Compound & Symmetry & Case & Theory & Remark & Result \\
\hline
Sr2Pt3 & Cmce & - & ML-DFT (r2SCAN) & - & plasma frequency ω_p 3.0 eV \\
film of R-3c Ga2O3(01-12) on R-3m NaScO2(10-14) & - & - & ML-r²SCAN+rVV10 with HSE06 band edges & - & hole barrier from Ga2O3 into NaScO2 -0.1 eV \\
Co(0001)/γ-LiAlO2-type LiAlO2(100) stack & - & - & ML-r²SCAN+rVV10 with HSE06 band edges & - & n-type SBH 2.5 eV \\
Pnnm InS(100) contacted by Fm-3m ScSe(100) & - & - & ML-r²SCAN+rVV10 with HSE06 band edges & this method failed a lab check & n-type SBH 0.0 eV \\
SnAl2Si2O8 & P-3m1 & - & ML-DFT (r2SCAN) & - & ΔH_f -2.8 eV/atom \\
Sc22Co2Bi3S14 & R-3m & - & ML-DFT (r2SCAN) & - & plasma frequency ω_p 1.8 eV \\
HgZnTe (Hg fraction 0.625)/Hg0.125Zn0.375Cd0.5Te, (110) orientation, at the in-plane lattice constant of Zn0.5Mg0.5Te & - & - & ML-HSE06 + spin-orbit coupling & this method failed a lab check & electron barrier from Hg0.625Zn0.375Te into Hg0.125Zn0.375Cd0.5Te 0.6 eV \\
carbon & P6_3/mmc & dilute limit of S doping & ML-r²SCAN+rVV10 & - & enthalpy of dissolution of the solute from its elemental form 4.5 eV \\
Co(0001)/berlinite-type AlPO4(10−12) stack & - & - & ML-r²SCAN+rVV10 with HSE06 band edges & - & n-type SBH 2.9 eV \\
magnesium thiogallate & I-4 & - & ML-r²SCAN+rVV10 and HSE06 & - & high-frequency relative permittivity 4.7 \\
monolayer GaTe on Td-MoTe2 & - & - & ML-r²SCAN+rVV10 with HSE06 band edges & this method failed a lab check & n-type SBH 1.2 eV \\
face-centered cubic platinum & - & platinum vacancy (V_Pt) diffusion, path: the easiest & ML-r²SCAN on a learned potential's paths & - & diffusion barrier 1.3 eV \\
BeB4Te7 & P2 & - & ML-r²SCAN and r²SCAN+rVV10 & - & static dielectric constant 10 \\
Mo(110)/Ca-terminated orthorhombic perovskite-type CaSnO3(010) stack & - & - & ML-r²SCAN+rVV10 with HSE06 band edges & - & n-type SBH 0.1 eV \\
Nd4O4Se3 & Amm2 & - & ML-r²SCAN+rVV10 & - & bulk modulus 89 GPa \\
Si0.73Sc0.27O1.65N0.143 glass & - & - & an ML model of a learned potential & - & mass density 2.6 g cm⁻³ \\
SrMgZnF6 & P-31c & nitrogen interstitial defect (N_i), optimal growth conditions for forming the defect & ML-r²SCAN with HSE06 band edges & further charges may be stable & formation energy (E_F = E_g/2) 5.5 eV \\
ArCd7As16W & Pmmn & (001) surface, from the bulk band edges & ML-r²SCAN+rVV10 & - & ionisation energy 4.6 eV \\
Ga(010) on CaTiO3(100) (orthorhombic perovskite structure) & - & - & ML-r²SCAN+rVV10 with HSE06 band edges & - & n-type SBH 0.1 eV \\
In7IrS16 & P1 & (-111) surface, from the bulk band edges & ML-hybrid DFT (HSE06) & - & ionisation energy 6.1 eV \\
Na4MnFeSe4 & Pc & - & ML-DFT (r2SCAN) & without LO-TO splitting & ω_max(Γ) 266 cm^-1 \\
Ca4MgNb3N8 & R-3m & - & ML-DFT (r2SCAN) & - & resistivity ρ at 300 K 72 μΩ·cm \\
thorium monocarbide & Fm-3m & neutral carbon-site vacancy (V_C), C-rich conditions & ML-DFT (r2SCAN) & - & E_form 0.3 eV \\
silver perrhenate & R3 & - & ML-PBE0 & - & high-frequency relative permittivity 3.0 \\
amorphous ScO0.33N0.78 on top of 4H-SiC & - & - & ML-r²SCAN with hybrid band edges & a learned potential made the glass; this method failed a lab check & ΔE_c (barrier for electrons) -0.5 eV \\
Ca2TiSe3O10 & R-3 & - & ML-r²SCAN+rVV10, without spin-orbit coupling, over all directions & - & electron band mass 8 m₀ \\
Cl2PTe2 bilayer & - & - & ML-r²SCAN+rVV10 & this method failed a lab check & work of separation 0.23 J m⁻² \\
amorphous Sr72Al18La6Zr4 oxide & - & - & ML-r²SCAN with HSE06's shift & a learned potential made the glass; this method failed a lab check & estimated E_Tauc 4.4 eV \\
Ta5Ga2Sn & Fmmm & (001) surface & ML-RPBE & - & hydrogen adsorption energy calculated with the RPBE functional -0.9 eV \\
Sr5Ga2F16 & Ccce & (101) surface, from the bulk band edges & ML-hybrid DFT (HSE06) & - & ionisation energy 9.8 eV \\
As15Ge27Al47Se11 glass & - & - & ML-r²SCAN with HSE06's shift & a learned potential made the glass; this method failed a lab check & estimated E_Tauc 1.4 eV \\
K2PbO2 & P-1 & - & ML-HSEsol & - & ΔH_f -1.3 eV/atom \\